Estimates for ideal, clean interfaces

cubic sodium(111) covered by cubic NdMg2(111) by surrogate r²SCAN+rVV10 → work per unit area to separate the interface into two free surfaces 1.04 J/m^2
R-3 TiNb3O6(10-11) on I-42d CuPN2(110) by surrogate r²SCAN+rVV10 → work per unit area to separate the interface into two free surfaces 1.55 J/m^2
cubic ScNiBi(110) covered by cubic lithium telluride (110) by surrogate r²SCAN+rVV10 → work per unit area to separate the interface into two free surfaces 1.28 J/m^2
orthorhombic calcium chloride (010) covered by orthorhombic SrN6(011) by surrogate r²SCAN+rVV10 → work per unit area to separate the interface into two free surfaces 0.64 J/m^2
P-3m1 Co2AlSi2(0001) on P63/mmc WSe2(0001) by surrogate r²SCAN+rVV10 (remark: this method failed a lab check: work of separation) → work per unit area to separate the interface into two free surfaces 0.35 J/m^2
Fm-3m Ir2P(110) on P-43m Cu3TaSe4(110) by surrogate r²SCAN+rVV10 (remark: this method failed a lab check: work of separation) → work per unit area to separate the interface into two free surfaces 1.3 J/m^2
Cu3Au(111) on Zr-ended CaZrO3(010) (orthorhombic perovskite structure) by surrogate r²SCAN+rVV10 (remark: this method failed a lab check: a work of adhesion's change between two substrates) → reversible work per unit area to separate the interface into two free surfaces 1.16 J/m^2
cubic lead titanate (110) covered by tetragonal NbPd3(112) by surrogate r²SCAN+rVV10 (remark: this method failed a lab check: work of separation) → work per unit area to separate the interface into two free surfaces 2.41 J/m^2
cubic praseodymium hexaboride (111) covered by rhombohedral Bi4Se3(0001) by surrogate r²SCAN+rVV10 → work per unit area to separate the interface into two free surfaces 0.5 J/m^2
hexagonal tantalum disulfide (0001) covered by tetragonal V3B2(201) by surrogate r²SCAN+rVV10 → work per unit area to separate the interface into two free surfaces 2.18 J/m^2
monoclinic tin niobate (100) covered by hexagonal technetium(10-11) by surrogate r²SCAN+rVV10 (remark: this method failed a lab check: work of separation) → work per unit area to separate the interface into two free surfaces 1.7 J/m^2
tetragonal molybdenum disilicide (101) covered by hexagonal magnesium(10-11) by surrogate r²SCAN+rVV10 → work per unit area to separate the interface into two free surfaces 2.31 J/m^2
orthorhombic silver metasilicate (001) covered by tetragonal TaNi2(001) by surrogate r²SCAN+rVV10 (remark: this method failed a lab check: work of separation) → work per unit area to separate the interface into two free surfaces 2.93 J/m^2
cubic dysprosium dihydride (110) covered by hexagonal tungsten carbide (11-20) by surrogate r²SCAN+rVV10 → work per unit area to separate the interface into two free surfaces 2.99 J/m^2
titanium aluminide (101)/gallium oxide (010) (β-gallia type) interface by surrogate r²SCAN+rVV10 (remark: this method failed a lab check: a work of adhesion's change between two substrates) → reversible work per unit area to separate the interface into two free surfaces 3.07 J/m^2
trigonal tin diselenide (0001) covered by cubic YPt3(110) by surrogate r²SCAN+rVV10 (remark: this method failed a lab check: work of separation) → work per unit area to separate the interface into two free surfaces 1.88 J/m^2
F-43m TiNiSn(110) on P-3m1 BaMg2Sb2(0001) by surrogate r²SCAN+rVV10 → work per unit area to separate the interface into two free surfaces 1.56 J/m^2
orthorhombic ruthenium diboride (110) covered by hexagonal tungsten diboride (0001) by surrogate r²SCAN+rVV10 → work per unit area to separate the interface into two free surfaces 5.85 J/m^2
orthorhombic barium iodide (101) covered by monoclinic niobium triselenide (001) by surrogate r²SCAN+rVV10 (remark: this method failed a lab check: work of separation) → work per unit area to separate the interface into two free surfaces 0.24 J/m^2
cubic trivanadium silicide (111) covered by cubic TmIn3(111) by surrogate r²SCAN+rVV10 → work per unit area to separate the interface into two free surfaces 3.12 J/m^2
tetragonal cesium azide (101) covered by orthorhombic trinickel boride (010) by surrogate r²SCAN+rVV10 (remark: this method failed a lab check: work of separation) → work per unit area to separate the interface into two free surfaces 0.83 J/m^2
Fm-3m Ag(111) on I-42d CuGaTe2(110) by surrogate r²SCAN+rVV10 (remark: this method failed a lab check: work of separation) → work per unit area to separate the interface into two free surfaces 0.96 J/m^2
lithium(110)/zirconia(101) (tetragonal zirconia type) interface by surrogate r²SCAN+rVV10 (remark: this method failed a lab check: a work of adhesion's change between two substrates) → reversible work per unit area to separate the interface into two free surfaces 1.33 J/m^2
rhombohedral potassium bismuth sulfide (11-20) covered by cubic aluminum(110) by surrogate r²SCAN+rVV10 (remark: this method failed a lab check: work of separation) → work per unit area to separate the interface into two free surfaces 0.79 J/m^2
cubic Mo3Ga(100) covered by cubic tantalum nitride (100) by surrogate r²SCAN+rVV10 → work per unit area to separate the interface into two free surfaces 3.42 J/m^2
hexagonal thallium indium disulfide (0001) covered by trigonal magnesium bromide (0001) by surrogate r²SCAN+rVV10 → work per unit area to separate the interface into two free surfaces 0.18 J/m^2
rhombohedral PtCoO2(01-12) covered by monoclinic niobium diarsenide (20-1) by surrogate r²SCAN+rVV10 → work per unit area to separate the interface into two free surfaces 1.87 J/m^2
I41/amd Mo2N(001) on Im-3m K(110) by surrogate r²SCAN+rVV10 → work per unit area to separate the interface into two free surfaces 0.84 J/m^2
monoclinic indium tantalate (110) covered by rhombohedral indium fluoride (10-14) by surrogate r²SCAN+rVV10 → work per unit area to separate the interface into two free surfaces 2.22 J/m^2
I4/mcm Zr2Ni(110) on Pnma BaCO3(100) by surrogate r²SCAN+rVV10 (remark: this method failed a lab check: work of separation) → work per unit area to separate the interface into two free surfaces 1.26 J/m^2
tetragonal diplatinum silicide (100) covered by rhombohedral Ti5Al2C3(0001) by surrogate r²SCAN+rVV10 → work per unit area to separate the interface into two free surfaces 4.59 J/m^2
cubic copper(111) covered by cubic HfIr3(100) by surrogate r²SCAN+rVV10 → work per unit area to separate the interface into two free surfaces 4.19 J/m^2